orthorhombic Ti<sub>8</sub>Ru<sub>7</sub>Al<sub>15</sub> (space group Imm2); ML-r2SCAN; product of bulk resistivity and mean free path (ρ<sub>0λ</sub>) along the optimal axis: 29 ×10⁻¹⁶ Ω m²
monoclinic RhBi<sub>2</sub> (space group C2/m); ML-r2SCAN; product of bulk resistivity and mean free path (ρ<sub>0λ</sub>) along the optimal axis: 15 ×10⁻¹⁶ Ω m²
orthorhombic Mo<sub>2</sub>NiPd<sub>6</sub> (space group Fmmm); ML-r2SCAN; product of bulk resistivity and mean free path (ρ<sub>0λ</sub>) along the optimal axis: 8 ×10⁻¹⁶ Ω m²
orthorhombic Ca<sub>3</sub>TaO<sub>6</sub> (space group Imm2); ML-r2SCAN; product of bulk resistivity and mean free path (ρ<sub>0λ</sub>) along the optimal axis: 66 ×10⁻¹⁶ Ω m²
La2Rh2In (space group P4/mbm); ML-r2SCAN; product of bulk resistivity and mean free path (ρ<sub>0λ</sub>) along the optimal axis: 18 ×10⁻¹⁶ Ω m²
monoclinic Y<sub>3</sub>Pd<sub>3</sub>Ga<sub>8</sub> (space group C2/m); ML-r2SCAN; product of bulk resistivity and mean free path (ρ<sub>0λ</sub>) along the optimal axis: 17 ×10⁻¹⁶ Ω m²
Ti4InGeN2 (space group P-6m2); ML-r2SCAN; product of bulk resistivity and mean free path (ρ<sub>0λ</sub>) along the optimal axis: 11 ×10⁻¹⁶ Ω m²
tetragonal PaMn<sub>2</sub>Ga<sub>3</sub>Ge<sub>3</sub> (space group I4/mmm); ML-r2SCAN; product of bulk resistivity and mean free path (ρ<sub>0λ</sub>) along the optimal axis: 17 ×10⁻¹⁶ Ω m²